Neural-network predictions for possibly hypothetical materials (not first-principles results).

crystal; space group; case; theory; remark; trap level Et − Ev (-/0) [eV]
AgGeSbO5; C2/c; Ag on Sb's site; ML-r2SCAN with HSE06 band edges; further charges may be stable; 0.93
BPO4; I-4; Ge on B's site; ML-DD-RSH-CAM; further charges may be stable; 7.44
La2Al7Ga2N11; Pm; N on Al's site; ML-HSE06; further charges may be stable; 2.22
Be2SnGeAs4; I-4; B on Ge's site; ML-HSE06; further charges may be stable; 0.01
CdCu2GeSe4; I-42m, No. 121; lithium substitutional on cadmium; ML-HSE06; further charges may be stable; 0.05
C7H14FY10NdO6; P-1, No. 2; hydrogen vacancy defect; ML-HSE06; "further charges may be stable; 4f levels left out"; 2.42
CdCuAgSiS4; I-4, No. 82; aluminum substitutional on silicon; ML-DD-RSH-CAM; further charges may be stable; 0.80
SrSeO4; Pnma, No. 62; fluorine substitutional on oxygen; ML-r2SCAN with HSE06 band edges; further charges may be stable; 2.82
ScSb3Te6; C2/m, No. 12; phosphorus substitutional on tellurium; ML-HSE06; further charges may be stable; 0.00
Au7Cu4La12Li3O30; Cm, No. 8; lithium vacancy defect; ML-HSE06; further charges may be stable; 0.30
GaInO3; R-3, No. 148; magnesium substitutional on indium; ML-HSE06; further charges may be stable; 0.75
MgPO4·H2O; C2/c, No. 15; cobalt substitutional on magnesium; ML-DD-RSH-CAM; further charges may be stable; 7.79
Cu3VTe4; P-43m; Ni on Cu's site; ML-HSE06; further charges may be stable; 0.69
HgCd2Te3; Cmc21; Li on Cd's site; ML-r2SCAN+rVV10 with HSE06 band edges; further charges may be stable; 0.02
Na3BP2; P21/c, No. 14; beryllium substitutional on boron; ML-DD-RSH-CAM; further charges may be stable; 0.96
Al2Sr3As4; C2/c, No. 15; iron substitutional on aluminum; ML-r2SCAN+rVV10 with HSE06 band edges; further charges may be stable; 0.78
Ag8GeS6; Pna21; N on Ge's site; ML-r2SCAN with HSE06 band edges; further charges may be stable; 1.09
TeSe5; C2, No. 5; bromine substitutional on selenium; ML-HSE06; further charges may be stable; 1.01
InP; P63mc, No. 186; magnesium substitutional on indium; ML-DD-RSH-CAM; further charges may be stable; 0.04
Cu2Al2SeS3; C2; Ba on Se's site; ML-HSE06; further charges may be stable; 2.03
GeS2; Fdd2, No. 43; platinum substitutional on sulfur; ML-HSE06; further charges may be stable; 2.31
BiAl2InSb2; C2/m, No. 12; beryllium substitutional on aluminum; ML-r2SCAN+rVV10 with HSE06 band edges; further charges may be stable; 0.02
ZnBeS2; Pna21, No. 33; sulfur-on-zinc antisite; ML-DD-RSH-CAM; further charges may be stable; 2.54
ordered Rb0.5Na0.5O2; P212121, No. 19; phosphorus substitutional on oxygen; ML-r2SCAN+rVV10 with HSE06 band edges; further charges may be stable; 2.77